Surrogate-model predictions

According to ML-predicted r²SCAN, interstitial zinc (Zn_i) diffusion in Ga2O3 (#12) (β-phase, q=0) has a migration barrier of 0.42 eV. At the ML-estimated HSE level, the complex formed by iron at an interstitial site and oxygen-site arsenic (Fe_i–As_O) in monoclinic ZrO2 (remark: shallow levels aren't counted) shows an acceptor ionization energy (0/-1) of 3.98 eV. According to ML-HSE, Ga on W's site next to interstitial H in 2H-WSe2 (P63/mmc) has an E_b (neutral pair from neutral constituents, isolated defects minus complex) of 1.7 eV. At the ML-estimated r²SCAN level, interstitial chromium (Cr_i) diffusion in LaAlO3 (#167) (rhombohedral, q=+2) shows a migration barrier of 1.51 eV. According to ML-estimated HSE, Se on O's site next to interstitial Cr in cubic Sc2O3 (Ia-3) has an E_b ((Se_O–Cr_i)[0] from Se_O[0] + Cr_i[0], isolated defects minus complex) of 0.44 eV. At the ML-estimated HSE level, the complex formed by aluminum-site silicon and aluminum-site barium (SiAl–BaAl) in AlN shows an E_b (neutral pair from neutral constituents, isolated defects minus complex) of 4.9 eV. According to ML-predicted r²SCAN, interstitial bromine (Br_i) diffusion in ZnS (#216) (zinc-blende, q=+1) has a migration barrier of 0.7 eV. At the ML-estimated HSE level, the complex formed by titanium at a substitutional site and nitrogen at a substitutional site (TiSi–NSi) in Si (remark: shallow levels aren't counted) shows a (0/-1) CTL below the CBM of 0.44 eV. At the ML-HSE level, the complex formed by aluminum-site phosphorus and oxygen-site carbon (PAl–CO) in sapphire (Al2O3) shows an E_b ((C_O–P_Al)[0] from C_O[-1] + P_Al[+1], isolated defects minus complex) of 4.39 eV. At the estimated r²SCAN level, migration of the Fe_Mg–V_Mg pair in MgO (q=-1) shows a migration barrier of 2.33 eV. According to estimated HSE, In on Zr's site next to Ti on Hf's site in HfZrO4 (Pc) (an ordered alloy) (remark: shallow levels aren't counted) has a (-1/-2) CTL above the VBM of 3.91 eV. At the ML-estimated HSE level, Fe on Hf's site next to Ta on Hf's site in HfO2 (Pca21) (remark: shallow levels aren't counted) shows a (-1/-2) CTL above the VBM of 5.02 eV. According to ML-HSE, the complex formed by cobalt at an interstitial site and oxygen-site fluorine (Co_i–F_O) in cubic In2O3 has an E_b ((F_O–Co_i)[+2] from F_O[+1] + Co_i[+1], isolated defects minus complex) of -0.33 eV. At the estimated r²SCAN level, Zr migration by the interstitial mechanism in AlAs (F-43m) (zinc-blende, charge 0) shows a migration barrier of 1.95 eV. At the estimated r²SCAN level, migration of the Zr_N–V_N pair in TiN shows a migration barrier of 4.26 eV. At the surrogate HSE level, the complex formed by nickel at an interstitial site and carbon-site oxygen (Ni_i–O_C) in beta-SiC (remark: shallow levels aren't counted) shows a (+2/+1) CTL below the CBM of 0.67 eV. At the estimated HSE level, the complex formed by hydrogen at an interstitial site and gallium-site titanium (H_i–Ti_Ga) in GaN shows an E_b (E_F at midgap, isolated defects minus complex) of -0.26 eV. At the ML-estimated HSE level, interstitial arsenic (As_i) diffusion in LiTaO3 (#161) (rhombohedral, q=+5) shows a migration barrier of 2.93 eV. According to ML-predicted HSE, the complex formed by nitrogen at an interstitial site and tin-site antimony (N_i–Sb_Sn) in α-SnO (#129) has an E_b (neutral pair from neutral constituents, isolated defects minus complex) of 1.06 eV. According to ML-HSE, the complex formed by tungsten-site indium and tungsten-site copper (InW–CuW) in 2H-WS2 (#194) (remark: shallow levels aren't counted) has a (-2/-3) CTL above the VBM of 0.99 eV. According to ML-estimated r²SCAN, Mg migration by the vacancy mechanism in CoSi2 (Fm-3m) (fluorite-type, on Si's site, paired with a vacancy of Si) has a migration barrier of 2.05 eV. According to estimated r²SCAN, interstitial zinc (Zn_i) diffusion in ZrSiO4 (#141) (zircon-type, q=0) has a migration barrier of 0.33 eV. At the estimated HSE level, the complex formed by nickel at an interstitial site and germanium-site boron (Ni_i–B_Ge) in tetragonal GeO2 shows an E_b (E_F at the VBM, isolated defects minus complex) of 1.22 eV. According to ML-predicted r²SCAN, I migration by the vacancy mechanism in InGaAs2 (P-4m2) (ordered zinc-blende, on As's site, paired with a vacancy of As, charge +3) has a migration barrier of 2.46 eV.